Values estimated by a neural network for known or invented materials.

rhombohedral RbBiS2O8 (R-3, rhombohedral) / ML-HSE06 / estimated electronic band gap: 5.9 eV
orthorhombic Gd2ZnO4 (Pnma, orthorhombic) / ML-HSE06 / estimated electronic band gap: 4.6 eV
monoclinic ordered Cs1.5Rb0.5HgIBr3 (P21, monoclinic) / ML-HSE06 / estimated electronic band gap: 3.1 eV
monoclinic NbCs2F6 (C2/m, monoclinic) / ML-HSE06 / estimated electronic band gap: 2.4 eV